Output of a DFT surrogate for known or invented materials:

formula & theory & remark & hole barrier from the first layer into the second [eV] \\
\hline
β-Ga1.75In0.25O3/β-AlGaO3 heterostructure, (010) orientation, at the in-plane lattice constant of β-AlIn0.5Ga0.5O3 & an ML model of a dielectric-dependent hybrid + SOC & this method failed a lab check & -0.04 \\
β-Al0.75In0.5Ga0.75O3/β-Ga1.75Al0.25O3 heterostructure, (001) orientation, at the in-plane lattice constant of β-Al0.5Ga1.5O3 & an ML model of a dielectric-dependent hybrid + SOC & this method failed a lab check & 0.18 \\
calcium zirconate/lead titanate heterostructure, (001) orientation, at the in-plane lattice constant of PbTiO3 & an ML model of a dielectric-dependent hybrid + SOC & this method failed a lab check & -1.50 \\
β-Al0.25In0.25Ga1.5O3/β-Ga0.75Al1.25O3 heterostructure, (010) orientation, at the in-plane lattice constant of β-Ga2O3 & an ML model of a dielectric-dependent hybrid + SOC & this method failed a lab check & 0.07 \\
β-AlGaO3/β-Ga0.5Al1.5O3 heterostructure, (010) orientation, at the in-plane lattice constant of β-Al0.75Ga1.25O3 & an ML model of a dielectric-dependent hybrid + SOC & this method failed a lab check & 0.13 \\
BaTiO3/PbHf0.25Ge0.75O3 on NaSbO3(001) & an ML model of a dielectric-dependent hybrid + SOC & this method failed a lab check & -0.59 \\
PbTi0.25Hf0.75O3/silver tantalate heterostructure, (001) orientation, at the in-plane lattice constant of K0.5Ag0.5NbO3 & an ML model of a dielectric-dependent hybrid + SOC & this method failed a lab check & 0.36 \\
lead hafnate/KNb0.5Ta0.5O3 heterostructure, (001) orientation, at the in-plane lattice constant of LaScO3 & an ML model of a dielectric-dependent hybrid + SOC & this method failed a lab check & 0.72 \\